Formula	Theory	Remark	n-type Schottky barrier [eV]
c-BN(001)–VSn2 interface	ML-r2SCAN with HSE06 band edges	this method failed a lab check	2.92
GaN(000-1)–ErH2 interface	ML-r2SCAN with HSE06 band edges	this method failed a lab check; 4f levels left out	0.31
H-terminated diamond(001)–TiOs interface	ML-r2SCAN with HSE06 band edges	this method failed a lab check	4.65
InGaP2(110)–TaV2 interface	ML-r2SCAN with HSE06 band edges	this method failed a lab check	0.86
3C-SiC(110)–MgY interface	ML-r2SCAN with HSE06 band edges	this method failed a lab check	0.62
HfMo2 on diamond(110)	ML-r2SCAN with HSE06 band edges	this method failed a lab check	4.28
Si(111)–Ni2B interface, with Sn segregated at the interface	ML-r2SCAN with HSE06 band edges	this method failed a lab check	0.51
SiGe(110)–Hf5Ga3 interface	ML-r2SCAN with HSE06 band edges	this method failed a lab check	0.55